Crystal & Space group & Case & Theory & Remark & Result \\
\hline
I4$_{1}$md NbP (001) on top of I$\bar{4}$2m Ag$_{2}$ZnSnS$_{4}$ (001) & - & - & ML-r2SCAN+rVV10 with HSE06 band edges & this method failed a lab check & n-type barrier height 0.32 eV \\
Sr$_{8}$As$_{5}$Br & I$\bar{4}$, tetragonal & - & ML-HSE & - & high-frequency dielectric constant ε$_{∞}$ 7.08 \\
Mg2Sn2As3P & C2 & Pd on Mg's site & ML-HSE & further charges may be stable & (+/0) level relative to the valence band maximum 0.26 eV \\
Mn$_{3}$V$_{3}$BiS$_{9}$ & P6$_{3}$/m, hexagonal & - & ML-r2SCAN+rVV10 & - & bulk modulus 54 GPa \\
Hg$_{24}$Cd$_{7}$TiSe$_{32}$ & Cm, monoclinic & - & ML-r²SCAN & - & intraband plasma frequency 0.47 eV \\
Al$_{3}$Os gate on Al$_{2}$O$_{3}$ & - & - & ML-r²SCAN & a learned potential made the glass; this method failed a lab check & Φ$_{m}$,eff 3.65 eV \\
gallium arsenide & F$\bar{4}$3m, cubic & Si on the As site (Si$_{As}$), in the growth limit that most favours this defect & ML-r2SCAN with HSE06 band edges & further charges may be stable & formation energy with the Fermi level at midgap 0.23 eV \\
Ag$_{2}$Pd(SO$_{4}$)$_{2}$ & P$\bar{1}$, triclinic & vacancy on the Pd sublattice (V$_{Pd}$), in the growth limit that most favours this defect & ML-r2SCAN with HSE06 band edges & further charges may be stable & formation energy with the Fermi level at midgap 0.91 eV \\